Estimates from a network trained on simulations for real and hypothetical materials (not simulated directly).

formula, space group, system, theory, remark, result
YIn₁₇Al₆O₃₆, "P1, triclinic", (112̄)-oriented surface, ML-r²SCAN, -, surface energy per unit area 1.2 J m⁻²
"amorphous Al-N-Ti (30 at.% N and 6 at.% Ti, balance Al)", -, -, ML-r²SCAN, a learned potential made the glass; the modulus is about 15% above a fully relaxed glass's, tensile modulus 151 GPa
In₅Co, "Cmmm, orthorhombic", -, ML-r²SCAN, without LO-TO splitting, highest phonon wavenumber at q = 0 (without LO–TO splitting) 187 cm⁻¹
"β-Al₀.₅In₀.₂₅Ga₁.₂₅O₃/β-Al₁.₂₅In₀.₅Ga₀.₂₅O₃ heterostructure, coherently strained to (2̄01)-oriented β-Al₀.₇₅In₀.₂₅GaO₃", -, -, an ML model of a dielectric-dependent hybrid with spin–orbit coupling, this method failed a lab check, Ev(β-Al₀.₅In₀.₂₅Ga₁.₂₅O₃) - Ev(β-Al₁.₂₅In₀.₅Ga₀.₂₅O₃) 0.1 eV
NiAl/AlGaN₂(0001) Schottky junction, -, -, ML-r²SCAN with HSE06 band edges, this method failed a lab check, φBn 1.7 eV
face-centered cubic Pd, -, Ba at infinite dilution, ML-r²SCAN, -, heat of solution ΔH_sol from the pure element 0.6 eV
AlN(0001)A with a B₆As(011̄2) overlayer, -, -, ML-r²SCAN+rVV10, this method failed a lab check, work of separation W_sep 4.0 J m⁻²
LiCa₃TaO₆, "R3̄c, rhombohedral", (011̄2)-oriented surface, ML-r²SCAN, -, VBM depth below vacuum 4.2 eV
Li₅Zn₅Ge₄, "R3̄m, rhombohedral", -, ML-r²SCAN, -, enthalpy of formation -0.2 eV per atom
a-Ca₀.₇Si₀.₃O₁.₃ on top of SiGe, -, -, ML-r²SCAN with hybrid band edges, a learned potential made the glass; this method failed a lab check, electron barrier height 2.3 eV
AlZn4InAg2S8, P21/c, -, ML-r²SCAN, -, εs 9
amorphous tantalum titanium strontium oxide (Ta₀.₅₉Ti₀.₂₆Sr₀.₁₅O₂.₁₄₅), -, -, ML-r²SCAN+rVV10, a learned potential made the glass, formation energy -3.2 eV per atom
amorphous Ni50In26Ti24 oxide, -, -, ML-r²SCAN+rVV10, a learned potential made the glass, formation energy -2.2 eV per atom
a-Ti₂Ta₂O₉ on top of Si, -, -, ML-r²SCAN with hybrid band edges, a learned potential made the glass; this method failed a lab check, electron barrier height 0.3 eV
CuSe₂I, "P2₁/c, monoclinic", (001)-oriented surface, ML-r²SCAN+rVV10, -, VBM depth below vacuum 5.4 eV
NaLi₅BaTe₄, "R3m, rhombohedral", -, ML-optB86b-vdW, -, enthalpy of formation -1.2 eV per atom
Ta₃Nb₁₅Bi₂Se₁₂S₁₈, "C2, monoclinic", -, ML-HSE06, -, estimated band-gap energy 0.1 eV
CdMn₂SnO₆, "R3, rhombohedral", -, ML-r²SCAN+U, without LO-TO splitting, highest phonon wavenumber at q = 0 (without LO–TO splitting) 596 cm⁻¹
Sc₃ThTiCN₄, "C2/m, monoclinic", -, ML-r²SCAN, -, enthalpy of formation -1.7 eV per atom
Bi12PtO20, I23, (110) surface, ML-r²SCAN, -, surface energy per unit area 0.5 J m⁻²
"amorphous S-As-Se-Sb (30 at.% As, 9 at.% Se and 7 at.% Sb, balance S)", -, -, ML-r²SCAN+D3, a learned potential made the glass, formation energy -0.1 eV per atom
Y₆Bi₅Te₇, "C222, orthorhombic", (001)-oriented surface, ML-r²SCAN+rVV10, -, electron work function 5.0 eV
Zr₄Sc₅Ge₆, "I4/mmm, tetragonal", -, ML-r²SCAN, -, enthalpy of formation -0.9 eV per atom
Sc3MgO, Pmmm, -, ML-PBEsol, -, shear modulus G 52 GPa